V₃Sb(100) [Pm3̄n] on top of NdPO₄(011) [P2₁/c]; ML-r2SCAN+rVV10 with HSE06 band edges (remark: this method failed a lab check; 4f levels left out); n-type Schottky barrier 2.58 eV
ZrTe₂(0001) [P3̄m1] on top of Sb₂Te₂Se(0001) [R3̄m]; ML-r2SCAN+rVV10 with HSE06 band edges (remark: this method failed a lab check); n-type Schottky barrier 0.23 eV
I-4 Zr3Te(110) on P63mc ZnO(11-20); ML-r2SCAN+rVV10 with HSE06 band edges (remark: this method failed a lab check); n-type Schottky barrier -0.08 eV
Pm-3m HfRu(100) on Cmcm CaPtO3(010); ML-r2SCAN+rVV10 with HSE06 band edges (remark: this method failed a lab check); n-type Schottky barrier 0.77 eV
Pm-3m Ti3AlC(100) on Pnma YScO3(001); ML-r2SCAN+rVV10 with HSE06 band edges (remark: this method failed a lab check); n-type Schottky barrier 2.28 eV
NbSi₂(0001) [P6₂22] on top of La₂SiO₅(010) [P2₁/c], fit 2; ML-r2SCAN+rVV10 with HSE06 band edges (remark: this method failed a lab check); n-type Schottky barrier 2.06 eV
HfMo₂(110) [Fd3̄m] on top of CdAs₂(100) [I4₁22]; ML-r2SCAN+rVV10 with HSE06 band edges (remark: this method failed a lab check); n-type Schottky barrier 0.15 eV
TaSb₂(001) [C2/m] on top of ZnSe₂(100) [Pa3̄]; ML-r2SCAN+rVV10 with HSE06 band edges (remark: this method failed a lab check); n-type Schottky barrier 1.26 eV
IrSi(101) [Pnma] on top of InGaSb₂(001) [P4̄m2] [zincblende (100)]; ML-r2SCAN+rVV10 with HSE06 band edges (remark: this method failed a lab check); n-type Schottky barrier 0.07 eV
Hf(101̄0) [P6₃/mmc] on top of Cu₃PSe₄(010) [Pmn2₁]; ML-r2SCAN+rVV10 with HSE06 band edges (remark: this method failed a lab check); n-type Schottky barrier 0.56 eV
TiN(100) [Fm3̄m] on top of GaAs(100) [F4̄3m], fit 2; ML-r2SCAN+rVV10 with HSE06 band edges (remark: this method failed a lab check); n-type Schottky barrier 0.67 eV
C2 Ni5Ge3(001) on Pn-3m Cu2O(111); ML-r2SCAN+rVV10 with HSE06 band edges (remark: this method failed a lab check); n-type Schottky barrier 0.92 eV
Ag(111) [Fm3̄m] on top of MgMoN₂(0001) [P6₃/mmc], fit 2; ML-r2SCAN+rVV10 with HSE06 band edges (remark: this method failed a lab check); n-type Schottky barrier 1.59 eV
HoHg(100) [Pm3̄m] on top of La₂O₂S(0001) [P3̄m1]; ML-r2SCAN+rVV10 with HSE06 band edges (remark: this method failed a lab check; 4f levels left out); n-type Schottky barrier 0.46 eV
Mo(110) [Im3̄m] on top of Te(101̄0) [P3₁21]; ML-r2SCAN+rVV10 with HSE06 band edges (remark: this method failed a lab check); n-type Schottky barrier 0.33 eV
Zn(0001) [P6₃/mmc] on top of RbSmO₂(101̄4) [R3̄m]; ML-r2SCAN+rVV10 with HSE06 band edges (remark: this method failed a lab check; 4f levels left out); n-type Schottky barrier 1.99 eV